These calculated values have been blurred a little, so none is exact.

The work of separation obtained with approximate r2SCAN+rVV10 for Cd (0001) on a fluorite-structured CaF2 (111) substrate (remark: this method failed a lab check: a work of adhesion's change between two substrates) is 0.14 J/m².
With exchange and correlation described by approximate r2SCAN, the transition level above valence band (+1/0) for an oxygen vacancy neighboring nitrogen incorporated on the oxygen sublattice in alpha-quartz GeO2 (remark: N_O–v_O(+1) has rearranged away from the named sites; N_O–v_O(0) has rearranged away from the named sites) is about 2.0 eV.
If you need the segregation energy (from the interior of In0.5Al0.5P) for Sb substituting for P at the In0.5Al0.5P/In0.5Ga0.5P(001) heterointerface (areal density 0.78 × 10¹⁴ cm⁻²), approximate r2SCAN gives about -0.21 eV.
At the approximate r2SCAN level, the migration barrier (in all three dimensions) for migration of the vanadium interstitial in zinc-blende BAs (F-43m, #216, +1 charge state, unpaired electrons: 2) is about 2.23 eV.
Next is the KTaO3–YScO3 heterointerface grown on SrTiO3(001), where approximate dielectric-dependent hybrid + spin-orbit coupling puts the hole barrier from the first layer into the second at -0.1 eV.
The table lists the approximate HSE06 + spin-orbit coupling hole barrier from the first layer into the second for the In0.375Al0.625As–In0.875Al0.125As0.625P0.375 heterointerface grown on InP(110) as -0.22 eV.
Checked the approximate HSE06 binding energy (positive if they attract) (Fermi level at mid-gap) for the fluorine interstitial neighboring nitrogen incorporated on the oxygen sublattice in bixbyite In2O3 (Ia-3, #206) (remark: N_O–F_i(+1) can rearrange into a lower defect; the host may rearrange around N_O–F_i(+1); N_O–F_i can rearrange into a lower defect; F_i can rearrange into a lower defect) and got about 0.97 eV.
At the approximate HSE06 level, the migration barrier (within the (0 0 1) plane) for S migration by the interstitial mechanism in AlN (P63mc, wurtzite, charge -2) (remark: r2SCAN's barrier changed by +0.35 eV from the smaller supercell to the larger, so it may not be converged in the cell's size) is 0.7 eV.
As for Sn migration by the vacancy mechanism in Ag (Fm-3m, fcc, on Ag's site, paired with a vacancy of Ag), the activation energy of diffusion with approximate r2SCAN comes out at 1.55 eV.
For gallium incorporated on the silicon sublattice neighboring chlorine incorporated on the carbon sublattice in 4H-SiC, the approximate HSE06 transition level below conduction band (+1/0) is about 1.01 eV.
